Surrogate-model predictions

At the ML-predicted r2SCAN+rVV10 level, an Os(0001) coating on Ti-terminated Ti$_2$SnC(0001) (remark: this method has passed no lab check, and failed one on pairs that react) shows a reversible work per unit area to separate the interface into two free surfaces of 5.74 J m⁻².